Approximate values from a learned model for real and hypothetical materials (not simulated directly).

We ran ML-r²SCAN on the (011) surface plane of GaSi in Pnma and found that its DFT-r2SCAN adsorption energy of atomic sulfur is -1.01 eV.

We ran ML-r²SCAN on the (102) surface plane of Ca2PdAg in P4/mmm and found that its r2SCAN E_ad(OH) is -1.99 eV.

We ran an ML model of the study of adsorption in HSE06 (starting from r2SCAN+U's structures) on the (010) surface plane of CaRhSb2 in Cm and found that its ΔE_ads(H2O) at the HSE06 level is -0.89 eV.

We ran ML-RPBE on the (3-1-21) surface plane of MgW6O12 in R-3 and found that its H adsorption energy (RPBE) is 0.18 eV.

When the (11-20) surface plane of Pd4PtBi2 in P-3m1 is calculated with ML-r²SCAN, the DFT-r2SCAN adsorption energy of atomic hydrogen is -0.57 eV.

When the (101) surface plane of GaPd in P4/mmm is calculated with ML-RPBE, the O adsorption energy (RPBE) is 0.69 eV.

We ran ML-RPBE on the (100) surface plane of Sc4TiIn5 in P4/mmm and found that its O adsorption energy (RPBE) is -2.88 eV.

When the (001) surface plane of CaCo3Si2 in Imma is calculated with ML-RPBE, the N adsorption energy (RPBE) is -0.70 eV.